# Estimates from a network trained on simulations (not simulated directly)

We ran ML-DD-RSH-CAM on a vacancy on the selenium sublattice (V_Se) in CdZn4O4Se in Imm2 (remark: further charges may be stable) and found that its (0/-) acceptor level above the valence band is 2.51 eV.

When the L12 ScRh3(110)/rhombohedral KPrTe2(10-14) interface is calculated with ML-r2SCAN+rVV10 (remark: this method failed a lab check), the work of separation per unit area is 1.91 J/m2.

When Y(0001) on SrF2(111) (fluorite structure) is calculated with ML-r2SCAN+rVV10 with HSE06 band edges, the n-type Schottky barrier height is 1.61 eV.

We ran ML-r2SCAN+U and HSE06 on Sn3(MnO4)2(OH)2 in P21/c and found that its static dielectric constant ε_0 is 11.5.

We ran ML-HSE06 + spin-orbit coupling on the GaAs/AlAsSb (93.75% Sb) interface, (110) orientation, at the in-plane lattice constant of In0.375Ga0.625As (remark: this method failed a lab check) and found that its conduction-band offset (AlAs0.0625Sb0.9375 minus GaAs) is 0.43 eV.

When Rb2Ti6O13 in C2/m is calculated with ML-r2SCAN meta-GGA, the hole effective mass m_h* is 8.3 m_0.

We ran ML-r2SCAN with HSE06 band edges on interstitial Si in Ba2Zn6Cu9SiO19 in I-42d (in the growth that favours it most) (remark: further charges may be stable) and found that its ΔH_f (E_F = E_VBM + E_g/2) is 4.70 eV.

We ran ML-HSE06 + spin-orbit coupling on the Al0.125Ga0.875As0.8125P0.1875/InAlAs (6.25% In) interface, (001) orientation, at the in-plane lattice constant of GaAs (remark: this method failed a lab check) and found that its conduction-band offset (In0.0625Al0.9375As minus Al0.125Ga0.875As0.8125P0.1875) is -0.06 eV.

We ran ML-r2SCAN meta-GGA on a (110)-oriented Pt2RhB surface in P4/mmm and found that its work function φ is 5.05 eV.

We ran ML-HSE06 + spin-orbit coupling on the InGaAs (81.25% In)/In0.3125Al0.6875As0.9375P0.0625 interface, (001) orientation, at the in-plane lattice constant of GaAs (remark: this method failed a lab check) and found that its valence-band offset (In0.8125Ga0.1875As minus In0.3125Al0.6875As0.9375P0.0625) is 0.53 eV.

We ran ML-r2SCAN meta-GGA on a largely disordered LaMo/a-ZrO2 stack (remark: a learned potential made the glass; this method failed a lab check) and found that its effective workfunction Φ_eff is 3.50 eV.

We ran ML-r2SCAN on a learned potential's paths on diffusion of interstitial copper in MnCu7 in Fm-3m (path: the easiest) and found that its diffusion energy barrier is 0.10 eV.

We ran ML-r2SCAN+rVV10 on the bct In(110)/monoclinic ZrSe3(001) interface (remark: this method failed a lab check) and found that its work of separation per unit area is 0.59 J/m2.

When Cr3Si on AlGaN2(10-10) is calculated with ML-r2SCAN meta-GGA, the areal energy density of the interface is 2.70 J/m2.

We ran ML-r2SCAN meta-GGA on SrC2 in I4/mmm and found that its mean linear CTE at 300 K is 15.5 10⁻⁶/K.

We ran ML-r2SCAN meta-GGA on palladium in aluminum at 450 K and found that its free energy of solute segregation to grain boundaries is -0.39 eV.